Estimates from a network trained on simulations for real and hypothetical materials.

single-layer ZrNCl supported on Ir (100) | ML-r2SCAN+rVV10 | work of adhesion W_adh for rigid separation: 0.42 J m-2
SrPd₃Sb₂ (C2/m, No. 12), neutral antimony-site vacancy (VSb), Sb-rich conditions | ML-r²SCAN | E_f: 2.04 eV
Lu₇YTa₈O₃₂ (C2, No. 5) | ML-r²SCAN | conduction-band effective mass: 3.9 m_e
AlSb/InP heterostructure, pseudomorphic on InAs(001) | ML-HSE06 with spin–orbit coupling (remark: this method failed a lab check) | valence band step from InP to AlSb: 0.50 eV
Na₂Al₂Ag₃Bi₃Se₁₀ (P2₁/m, No. 11) | ML-r²SCAN | modulus of elasticity in shear: 15.4 GPa
ScAl₂Te₂ (I4₁/amd, No. 141) | ML-r2SCAN+rVV10 | modulus of elasticity in shear: 21.0 GPa
Zr₉TaTi₉Sn₆Rh₂ (P4/mmm, No. 123) | ML-r²SCAN | ω_p: 2.09 eV
Ge₄Zn (P2₁/m, No. 11) | ML-r²SCAN | modulus of elasticity in shear: 44.9 GPa
Sb (R-3m), dilute Cu solute | ML-r2SCAN+rVV10 | ΔH_sol (elemental solute reference): 1.14 eV
strontium thioaluminate (Fddd, No. 70), iron replacing aluminum (FeAl), Δμ at the growth limit of lowest defect ΔH_f | ML-r2SCAN with HSE06 band edges (remark: further charges may be stable) | formation energy (E_F = E_g/2): 0.29 eV
AgBiSCl₂ (Cmcm, No. 63), silver-on-bismuth antisite (AgBi) | ML-r2SCAN with HSE06 band edges (remark: further charges may be stable) | acceptor ionization energy (-/0): 0.03 eV
Ta₂Ni (Cmcm, No. 63) | ML-r2SCAN+rVV10 | B_0: 226 GPa
Ti2Ni9Ir (P4/mmm) | ML-r²SCAN | estimated electronic band gap: 0.00 eV
SrMg2Hf2O7 (I4/mmm) | ML-HSE | estimated electronic band gap: 5.32 eV
amorphous Si61Mg39 oxynitride with 46% N | ML-r²SCAN (remark: a learned potential made the glass) | zero-frequency dielectric constant: 8.6
Li₄MgSr₂Si₂N₆ (C2/m, No. 12) | ML-r²SCAN | B_0: 104 GPa
BaSnO₃/LaLu₀.₂₅Sc₀.₇₅O₃ heterostructure, pseudomorphic on KTa₀.₇₅Sb₀.₂₅O₃(001) | an ML model of a dielectric-dependent hybrid with spin–orbit coupling (remark: this method failed a lab check) | conduction band step from BaSnO₃ to LaSc₀.₇₅Lu₀.₂₅O₃: 3.48 eV
Ta₅NiCo₆ (Immm, No. 71) | ML-r²SCAN | estimated electronic band gap: 0.00 eV
Zn₄BiP₃ (P2₁, No. 4) | ML-r2SCAN+rVV10 | estimated electronic band gap: 0.14 eV
Sc₂TeSe₂ (11-20) (R3m, No. 160) | ML-r²SCAN | ΔE_ads(H₂O) at the r²SCAN level: -1.17 eV
Ra4AlFeO6F2 (R-3m) | ML-r2SCAN+U and HSE06 | optical dielectric constant: 3.50
interface between V (110) and corundum-structured In₂O₃ (0001) | ML-r2SCAN+rVV10 with HSE06 band edges | n-type Schottky barrier height: -0.74 eV
La₃Cr₂Fe₂Si₃Ge₃ (P1, No. 1) | ML-r²SCAN | estimated electronic band gap: 0.00 eV
Ba₃In₂As₄ (C2/c, No. 15), neutral arsenic-site vacancy (VAs), As-rich conditions | ML-r2SCAN+rVV10 | E_f: 2.38 eV
Y₆As₂NS₃ (C2/m, No. 12) | ML-r2SCAN+rVV10 | ω_p: 3.77 eV
Si (001) contacted by ScPd₃, with segregated O | ML-r²SCAN | γ_int: -0.69 J m-2
melt-quenched amorphous TiO₂-SiO₂-La₂O₃-ZrO₂ (molar ratio 49.2:40.6:7:3.2) | ML-r2SCAN+rVV10 (remark: a learned potential made the glass) | dens.: 3.68 g/cm^3
BaCaTi2O6 (Pmc21), (011) surface | ML-RPBE | RPBE adsorption energy of CO: -0.26 eV
NaGaUS4 (P3) | ML-HSE | estimated electronic band gap: 2.32 eV
Sc₇Ge₂S₆ (I222, No. 23) | ML-r²SCAN | room-temperature resistivity: 26.4 μΩ cm
RbEuBr₃ (Pmm2, No. 25) | ML-r2SCAN+rVV10 and HSE06 | static dielectric constant: 6.7
TlOs on amorphous HfSiO4 | ML-r²SCAN (remark: a learned potential made the glass; this method failed a lab check) | effective work function: 4.09 eV